Compound	Space group	Functional	Shear modulus of elasticity [GPa]
BaSr2Li3Sb3	Pnma	ML-r2SCAN meta-GGA	25.9
Sr12YFe3Al4Zr8Si4O48	C2	ML-r2SCAN+U	75